Crystal & Theory & Remark & Work of separation W_sep [J/m^2] \\
\hline
Fm-3m Ag(111)/Pm-3m HfRu(110) junction & ML-r2SCAN+rVV10 & this method failed a lab check & 3.0 \\
P-6m2 WN(0001)/Fm-3m Rb2S(111) junction & ML-r2SCAN+rVV10 & this method failed a lab check & 0.6 \\
Pm-3m TiTc(100)/Fd-3m MgRh2O4(100) junction & ML-r2SCAN+rVV10 & this method failed a lab check & 5.9 \\
P6_3/mmc Mg(0001)/P4/mmm NbIr(100) junction, lattice match 3 & ML-r2SCAN+rVV10 & this method failed a lab check & 3.2 \\